Estimates for ideal, clean interfaces

Pnma TiSi(110) on P-3m1 Tm2O2S(01-11) was studied in surrogate r²SCAN+rVV10 (remark: this method failed a lab check: work of separation), where its interfacial work of separation equals 1.3 J/m2.
Im-3m Mo(110) on Pm-3m KMgF3(100) was studied in surrogate r²SCAN+rVV10 (remark: this method failed a lab check: work of separation), where its interfacial work of separation equals 0.6 J/m2.